formula, space group, functional, long-wavelength limit of the optical refractive index n∞
K3TlCu3Pb2S2Br7, P31c, ML-r2SCAN+rVV10 shifted to the HSE06 gap, 2.25
GeU2I6, "P-31m, trigonal", ML-r2SCAN+rVV10 shifted to the HSE06 gap, 2.28